Surrogate-model predictions

{"formula": "delafossite PtCoO2 (0001) on top of CsCl-type HoHg (110)", "xc": "surrogate r2SCAN+rVV10", "work of separation [J/m²]": 4.96}
{"formula": "hexagonal Zr5Si3 (10-10) on top of L12 ScRh3 (110)", "xc": "surrogate r2SCAN+rVV10", "work of separation [J/m²]": 5.31}